However they are worded, all statements below give machine-learned estimates of the named method's results, not calculations or measurements. Some random noise has been added.

Our ML-HSE06 estimate of the interstitial detachment energy (cost of moving the added interstitial far from the cluster, all species neutral) for one Pt atom in an interstitial position bound to a vacancy decorated with two Zn on adjacent substitutional sites in Si is 3.5 eV.
Next is an interstitial C atom immediately neighbouring an interstitial Au atom in silicon, where ML-HSE06 puts the binding energy (neutral pair relative to its separate neutral parts, positive if bound) at 1.4 eV.
Our ML-HSE06 estimate of the trap binding energy (last interstitial only, all species neutral, positive if trapped) for the Ag_i defect bound to a complex of one vacancy and two Sb on adjoining lattice sites in germanium is about 2.8 eV.
In the case of a pair of adjacent defects in Ge (Fd-3m) comprising one Cr atom in place of a host Ge atom and substitutional Na, the complex binding energy (sum of the two neutral formation energies minus that of the neutral pair) from ML-HSE06 is 1.4 eV.
For the trap binding energy (last interstitial only, all species neutral, positive if trapped) of the InV complex in Ge after capturing the Au_i defect, ML-HSE06 yields 3.68 eV.
The ML-HSE06 result for the binding energy (drop in energy from two distant neutral defects to one neutral pair) of an interstitial Ta atom directly beside substitutional Pd on the Ge site in SiGe, ordered as zinc blende (the real alloy is random) is 1.7 eV.
In this work, the capture energy (drop in energy on adding one neutral interstitial to the neutral cluster) for a single B interstitial bound to a single CV defect in silicon at the ML-HSE06 level is about 6.35 eV.
In this work, the stepwise interstitial binding energy for Mo at an interstitial site trapped by the vacancy-dopant cluster In4V in Ge (Fd-3m) (remark: all defects neutral) at the ML-HSE06 level is 1.4 eV.
For interstitial H attached to a dopant-vacancy complex of composition SeV in germanium (remark: all defects neutral), the stepwise interstitial binding energy at the ML-HSE06 level of theory is 2.02 eV.
Turning to a vacancy decorated with three Al on adjacent substitutional sites in silicon after capturing Nb at an interstitial site (remark: all defects neutral), the ML-HSE06 stepwise interstitial binding energy amounts to 2.47 eV.
Going by ML-HSE06, the incremental binding energy (separate cluster and interstitial minus the combined complex, all neutral) for the complex formed when interstitial Au joins the Zn3V complex in Si (Fd-3m) should be 4.1 eV.
We consider a complex of Pd on a host lattice site and an extra Ti atom between lattice sites at nearest-neighbour separation in Si, for which the ML-HSE06 pair binding strength (energy by which the neutral pair lies below its separate neutral constituents) is 1.9 eV.
